Estimated by a model fitted to DFT

HfO2 (Pca21), extra, interstitial Cu atom beside Mg substituting for Hf by surrogate HSE06 (remark: shallow levels aren't counted) → transition level above valence band (0/-1) 2.96 eV
4H-SiC, substitutional bismuth on the silicon sublattice next to sulfur substituting for carbon by ML-estimated HSE06 → binding energy (positive if they attract) (between neutral defects) 1.78 eV
Al2O3 (R-3c), Ta in interstitial configuration carrying total charge 0, corundum by ML-estimated r2SCAN → migration barrier 2.27 eV
HfZrO4 (Pc), nearest-neighbour configuration of the B-on-Hf substitution and La substituting for Hf, an ordered alloy by ML-estimated HSE06 (remark: shallow levels aren't counted) → transition level above valence band (+1/0) 0.7 eV
α-quartz SiO2, one Sc atom in place of a host Si atom and one K atom in place of a host Si atom on neighbouring sites by surrogate HSE06 (remark: shallow levels aren't counted) → ε(-1/-2) referenced to the valence band edge 2.71 eV
monoclinic ZrO2, nearest-neighbour pair of the Co_i defect and one Ti atom in place of a host Zr atom by estimated HSE06 → reaction energy gain for Ti_Zr(0) + Co_i(+3) → Ti_Zr–Co_i(+3) 0.52 eV
silicon, K_i-Li_i complex by estimated HSE06 → binding energy with the Fermi level at mid-gap -0.27 eV
β-Si3N4, As on the N sublattice with Ti on the Si sublattice as its nearest neighbour by surrogate HSE06 → binding energy associated with As_N(0) + Ti_Si(-1) → As_N–Ti_Si(-1) 0.24 eV
α-GaN, nearest-neighbor pair of silicon substituting for nitrogen and boron on the gallium site by ML-predicted HSE06 → binding energy for B_Ga(0) + Si_N(+1) → B_Ga–Si_N(+1) 1.4 eV